Machine-learning estimates, not calculations

B6P(01-12) grown on Ba2BiSbO6(0001) by ML-r²SCAN+rVV10 => interfacial work of separation 1.4 J m-2
CoSi2(110) grown on ScPtSb(110) by ML-r²SCAN+rVV10 (remark: this method failed a lab check: work of separation) => interfacial work of separation 2.5 J m-2
Pt(111) grown on Cr5B3(001) by ML-r²SCAN+rVV10 => interfacial work of separation 6 J m-2
P63/mmc RhTe(10-10) on Fm-3m TbTe(100) by ML-r²SCAN+rVV10 => interfacial work of separation 1.1 J m-2
AuSn(10-10) grown on ScGe(111) by ML-r²SCAN+rVV10 => interfacial work of separation 1.4 J m-2
Im-3m Nb(100) on Fm-3m Al(110) by ML-r²SCAN+rVV10 => interfacial work of separation 3.8 J m-2
Pm-3m VIr3(100) on P-43m Cu3TaSe4(110) by ML-r²SCAN+rVV10 (remark: this method failed a lab check: work of separation) => interfacial work of separation 2.7 J m-2
Sn(100) grown on RbSmO2(0001) by ML-r²SCAN+rVV10 (remark: this method failed a lab check: work of separation) => interfacial work of separation 0.3 J m-2
Ni3Sn4(001) grown on MnO2(100) by ML-r²SCAN+rVV10 (remark: this method failed a lab check: work of separation) => interfacial work of separation 1.6 J m-2
ZnGa2O4(111) grown on Ba2BiSbO6(0001) by ML-r²SCAN+rVV10 => interfacial work of separation 2.5 J m-2
WB2(10-12) grown on V2GaC(0001) by ML-r²SCAN+rVV10 => interfacial work of separation 5.2 J m-2
GaSb(110) grown on Li3NbO4(110) by ML-r²SCAN+rVV10 => interfacial work of separation 0.5 J m-2
Co2FeAl(111) grown on Nb6C5(110) by ML-r²SCAN+rVV10 => interfacial work of separation 4.4 J m-2
Mo(111) grown on Ni3Sn4(20-1) by ML-r²SCAN+rVV10 => interfacial work of separation 3.4 J m-2
Cu2SnTe3(010) grown on MgF2(110) by ML-r²SCAN+rVV10 (remark: this method failed a lab check: work of separation) => interfacial work of separation 0.2 J m-2
tetragonal YSi2(001) grown on ZrPtGe(001) by ML-r²SCAN+rVV10 => interfacial work of separation 3.1 J m-2
NaMgF3(010) grown on NaH(100) by ML-r²SCAN+rVV10 => interfacial work of separation 0.5 J m-2
P-4m2 Si3Ge(110) [diamond structure (100)] on Pnma CaZrO3(001) by ML-r²SCAN+rVV10 => interfacial work of separation 1.2 J m-2
TiAl(101) in contact with WO3(001) (monoclinic tungsten trioxide structure) by ML-r²SCAN+rVV10 (remark: this method failed a lab check: a work of adhesion's change between two substrates) => interfacial work of separation 2.3 J m-2
Cmcm Sr3Sn2O7(100) on Pm-3m PbTiO3(110) by ML-r²SCAN+rVV10 => interfacial work of separation 0.9 J m-2
Pd13Te3(111) grown on InSb(111)A by ML-r²SCAN+rVV10 (remark: this method failed a lab check: work of separation) => interfacial work of separation 2.6 J m-2
ScS(100) grown on CsAu(110) by ML-r²SCAN+rVV10 (remark: this method failed a lab check: work of separation) => interfacial work of separation 0.5 J m-2
Ni3P(110) grown on B6As(10-11) by ML-r²SCAN+rVV10 (remark: this method failed a lab check: work of separation) => interfacial work of separation 2 J m-2
P63/mcm Hf5Ge3(0001) on I4/mmm Ba2ZnN2(101) by ML-r²SCAN+rVV10 (remark: this method failed a lab check: work of separation) => interfacial work of separation 2.2 J m-2